{"compound": "monolayer WS2 on a Ni(100) electrode", "method": "ML-r2SCAN+rVV10 with HSE06 band edges", "remark": "this method failed a lab check", "electron injection barrier [eV]": 0.86}
{"compound": "monolayer h-BN on Ag(100)", "method": "ML-r2SCAN+rVV10 with HSE06 band edges", "remark": "this method failed a lab check", "electron injection barrier [eV]": 2.47}
{"compound": "monolayer α-In2Se3 (tetrahedral In down) on a Co(10-10) electrode", "method": "ML-r2SCAN+rVV10 with HSE06 band edges", "remark": "this method failed a lab check", "electron injection barrier [eV]": 0.20}
{"compound": "monolayer WSi2N4 on a Mo(110) electrode", "method": "ML-r2SCAN+rVV10 with HSE06 band edges", "remark": "this method failed a lab check", "electron injection barrier [eV]": 0.34}
{"compound": "monolayer GaS on a VS2 electrode", "method": "ML-r2SCAN+rVV10 with HSE06 band edges", "remark": "this method failed a lab check", "electron injection barrier [eV]": 1.96}
{"compound": "monolayer α-In2Se3 (tetrahedral In down) on a NiSi2(111) electrode", "method": "ML-r2SCAN+rVV10 with HSE06 band edges", "remark": "this method failed a lab check", "electron injection barrier [eV]": 0.51}
{"compound": "monolayer WS2 on a NbSe2 electrode", "method": "ML-r2SCAN+rVV10 with HSE06 band edges", "remark": "this method failed a lab check", "electron injection barrier [eV]": 1.75}
{"compound": "monolayer MoSSe (S side down) on a Tl(0001) electrode", "method": "ML-r2SCAN+rVV10 with HSE06 band edges", "remark": "this method failed a lab check", "electron injection barrier [eV]": 0.17}